Estimated by a model fitted to DFT

SiO2 [P3221], Cr migration by the interstitial mechanism, α-quartz, charge +3 | ML-estimated r2SCAN | migration barrier: 0.48 eV
orthorhombic hafnia (HfO2) [Pca21], migration of the B(Hf)–V(Hf) pair, polar orthorhombic, 5- charge state | surrogate r2SCAN | migration barrier: 1.94 eV
cubic zinc sulphide (ZnS) [F-43m], La(i) migration, zinc-blende, 3+ charge state | surrogate HSE06 | migration barrier: 1.33 eV
cubic germanium (Ge) [Fd-3m], migration of the P(Ge)–V(Ge) pair, diamond-cubic, 1+ charge state | surrogate HSE06 | migration barrier: 1.53 eV
rhombohedral aluminum oxide (Al2O3) [R-3c], migration of the Re(Al)–V(Al) pair, corundum, 1+ charge state | ML-estimated r2SCAN | migration barrier: 3.12 eV
cubic gallium antimonide (GaSb) [F-43m], migration of the Ca(Ga)–V(Ga) pair, zinc-blende, 2+ charge state | ML-estimated r2SCAN | migration barrier: 1.8 eV
hexagonal silicon carbide (SiC) [P63mc], migration of the As(C)–V(C) pair, 4H, 3+ charge state | estimated r2SCAN | migration barrier: 5.74 eV
cubic scandia (Sc2O3) [Ia-3], Ag(i) migration, bixbyite, 2+ charge state | ML-r2SCAN | migration barrier: 1.53 eV
AlN [P63mc], Ag migration by the vacancy mechanism, wurtzite, on Al's site, paired with a vacancy of Al, charge -5 | ML-estimated r2SCAN | migration barrier: 2.31 eV
ZrO2 [P42/nmc], Ge migration by the vacancy mechanism, tetragonal, on Zr's site, paired with a vacancy of Zr, charge -4 | estimated HSE06 | migration barrier: 2.92 eV
cubic zinc telluride (ZnTe) [F-43m], Ta(i) migration, zinc-blende, 1+ charge state | ML-predicted r2SCAN | migration barrier: 1.36 eV
cubic silicon (Si) [Fd-3m], Be(i) migration, diamond-cubic, neutral charge state | ML-predicted r2SCAN | migration barrier: 0.65 eV
YOF [R-3m], Cr migration by the interstitial mechanism, rhombohedral, charge +3 | surrogate r2SCAN | migration barrier: 2.16 eV
SiGe [F-43m], Br migration by the interstitial mechanism, ordered zinc-blende, charge +3 | ML-estimated HSE06 | migration barrier: 1.83 eV
tetragonal germania (GeO2) [P42/mnm], In(i) migration, rutile, 1+ charge state | surrogate HSE06 | migration barrier: 0.57 eV
cubic indium(III) phosphide (InP) [F-43m], Pt(i) migration, zinc-blende, neutral charge state | surrogate HSE06 | migration barrier: 0.75 eV